Estimates, from a fitted model

For each compound: ML-estimated band gap [eV]; ML-estimated melting point [K]; ML-estimated Debye temperature [K]
TiTl0.8In0.2S2 | 0.68, 1283, 222
KBi | 0.20, 815, 127
P0.08PdO0.92 | 0.94, 1387, 302
Rb2W4O13 | 3.30, 1334, 311
Al0.48Ga1.46Y0.0012In0.0588O3 | 5.23, 1919, 592
La0.97Y0.03SO | 2.59, 1866, 341
Ga0.9La0.1Te | 1.08, 1085, 196
CaHfO1.31Se1.69 | 2.21, 1834, 277
Cs2AgBi0.7Sb0.3I6 | 1.76, 787, 118
Al0.95Ga0.05As0.6Sb0.4 | 1.65, 1436, 341
GaP4 | 1.06, 1023, 408
Sn7S16O4 | 2.03, 866, 229
DyCr2BiS8 | 0.83, 1267, 279
Rb2PtBr6 | 1.81, 797, 124
ScRbTe2 | 1.70, 1448, 195
Ba(GaO2)2 | 4.99, 1849, 356